non-crystalline Y2O3-TiO2-ZrO2-Al2O3 (molar ratio 37.9:30:27.1:5) by ML-r2SCAN+rVV10 (remark: a learned potential made the glass) => Young's modulus 123 GPa